Machine-learning estimates, not calculations

Q: What does surrogate r2SCAN+rVV10 give for a film of TbHg(111) (Pm-3m) on TmMg(110) (Pm-3m)?
A: The interface separation energy is 2.14 J/m².

Task: estimate the surrogate r2SCAN+rVV10 result for a film of Pt3Ge(112) (I4/mcm) on Cu(111) (Fm-3m).
Answer: interface separation energy 3.21 J/m²

Q: What does surrogate r2SCAN+rVV10 give for a film of Na(100) (Im-3m) on VTc(110) (Pm-3m)?
A: The interface separation energy is 1.25 J/m².

Task: estimate the surrogate r2SCAN+rVV10 result for P-6m2 MoP(0001) on Pm-3m SrZrO3(100) (remark: this method failed a lab check: work of separation).
Answer: interface separation energy 2.45 J/m²

Task: estimate the surrogate r2SCAN+rVV10 result for Pt(111) on top of thortveitite-structured Y2Si2O7(111) (remark: this method failed a lab check: a work of adhesion's change between two substrates).
Answer: work of interfacial separation per unit area 0.95 J/m²

Task: estimate the surrogate r2SCAN+rVV10 result for R-3m Pt3Te4(0001) on Im-3m V(100).
Answer: interface separation energy 2.17 J/m²

Q: What does surrogate r2SCAN+rVV10 give for a film of Ni2B(101) (I4/mcm) on V3B2(110) (P4/mbm)?
A: The interface separation energy is 5.17 J/m².

Q: What does surrogate r2SCAN+rVV10 give for a film of Ti2O(10-10) (P-3m1) on Au(100) (Fm-3m)?
A: The interface separation energy is 4.2 J/m².

Q: What does surrogate r2SCAN+rVV10 give for Pb(111) on top of wurtzite-structured AlN(11−20) (remark: this method failed its lab check)?
A: The work of interfacial separation per unit area is 0.68 J/m².

Task: estimate the surrogate r2SCAN+rVV10 result for Nb(110) on top of Ti-terminated aluminium diboride-structured TiB2(0001) (remark: this method has passed no lab check, and failed one on pairs that react).
Answer: work of interfacial separation per unit area 4.91 J/m²

Q: What does surrogate r2SCAN+rVV10 give for a film of YB6(110) (Pm-3m) on Zr3Te(110) (I-4)?
A: The interface separation energy is 4.84 J/m².

Q: What does surrogate r2SCAN+rVV10 give for a film of IrO2(110) (P42/mnm) on CoGa(110) (Pm-3m)?
A: The interface separation energy is 2.28 J/m².

Task: estimate the surrogate r2SCAN+rVV10 result for a film of Pt(100) (Fm-3m) on NiSb(0001) (P63/mmc).
Answer: interface separation energy 4.07 J/m²

Task: estimate the surrogate r2SCAN+rVV10 result for P63/mmc CuS(0001) on Pm-3m YB6(111).
Answer: interface separation energy 1.34 J/m²

Task: estimate the surrogate r2SCAN+rVV10 result for CuAu(101) on top of B-type pentoxide-structured Ta2O5(110) (remark: this method failed a lab check: a work of adhesion's change between two substrates).
Answer: work of interfacial separation per unit area 0.85 J/m²

Task: estimate the surrogate r2SCAN+rVV10 result for Fm-3m RbCl(110) on F-43m ScAuSn(110).
Answer: interface separation energy 0.79 J/m²